Crystal; Space group; Method; Bulk resistivity at room temperature [μΩ cm]
Co2CuNi2; Pbam, orthorhombic; ML-DFT-r2SCAN; 2.91